Rough figures, taken from calculations and perturbed at random.

The approximate r²SCAN with HSE06 band edges functional places the Schottky barrier Φ$_p$ for a Zr$_3$Si$_2$/Si(111) stack, with interfacial Zn (remark: this method failed its lab check) at about 0.44 eV.
Estimated change in the band offsets of GaAs relative to Ge for substitutional C on the Ge site at the GaAs/Ge(001) interface (sheet concentration of 1.55×10¹⁴ atoms/cm²) (approximate r²SCAN): 0.1 eV.
If approximate PBE0 is used for a S atom occupying an O lattice site neighboring a Li interstitial defect in monoclinic HfO$_2$ (remark: a level of S_O–Li_i may be missing), the resulting (3+/1+) charge transition level above the VBM is about 2.57 eV.
In the approximate r²SCAN description of interstitial Cl at the In$_{0.5}$Al$_{0.5}$As/In$_{0.5}$Ga$_{0.5}$As(001) interface (sheet concentration of 1.44×10¹⁴ atoms/cm²), the E$_{seg}$ (relative to bulk In$_{0.5}$Al$_{0.5}$As) is -0.10 eV.
Result for Cm ScAl3N4(010) [wurtzite (11-20)] on Pmc21 InGaN2(010) [wurtzite (10-10)], approximate r²SCAN+rVV10 with HSE06 band edges level, conduction band discontinuity ΔE$_c$ (positive if higher in the film): about 2.50 eV.
The approximate r²SCAN 3D migration energy E$_m$ (upper bound) for Fe hopping between interstitial positions in zircon-type ZrSiO$_4$ (q = 0, unpaired electrons: 2) is about 2.55 eV.
Based on approximate r²SCAN, the energy difference, interstitial in the Ge interior minus principal interface site for Na_i at the Si$_{0.5}$Ge$_{0.5}$/Ge(001) heterointerface (sheet concentration of 1.55×10¹⁴ atoms/cm²) (remark: the alloy is an ordered stand-in) is estimated at about 0.08 eV.
In the case of O on N's site next to Ti on Al's site in wurtzite AlN (P63mc), the E$_{bind}$ for O$_{\mathrm{N}}$[1+] + Ti$_{\mathrm{Al}}$[1-] → (O$_{\mathrm{N}}$–Ti$_{\mathrm{Al}}$)[0] (> 0 is attractive) from approximate HSE06 is about 1.1 eV.
For N migration by the vacancy mechanism in ZnSe (F-43m, zinc-blende, on Se's site, paired with a vacancy of Se, charge +1), the 3D migration barrier at the approximate HSE06 level of theory is 2.42 eV.
Density functional theory with approximate r²SCAN+rVV10 with HSE06 band edges puts the valence band discontinuity ΔE$_v$ (positive if higher in the film) for cubic RuTe$_2$(100)/cubic KBr(100) at 0.81 eV.
The entry for B_Si at the a-Ni$_{0.50}$Si$_{0.50}$/Si contact (plane 2, site 2, 4 Si neighbours, sample 3) records the approximate r²SCAN (VASP, relaxed, k points: 4) electron Schottky barrier shift Δφ$_{Bn}$ as 0.2 eV.
If you need the electron Schottky barrier shift Δφ$_{Bn}$ for the Ge-site As impurity in the amorphous overlayer of Ti$_{0.33}$(Si,Ge)0.67/Si$_{0.5}$Ge$_{0.5}$ contact sample #2 (site #5, neighbors Ti ×5, Ge ×1, Si ×1), approximate r²SCAN (VASP, unrelaxed, k points: 4) gives about -0.12 eV.
Within the approximate HSE06 approximation, the (1+/0) charge transition level below the CBM for Fe on Ga's site next to interstitial H in beta-Ga2O3 (C2/m) takes the value about 1.2 eV.
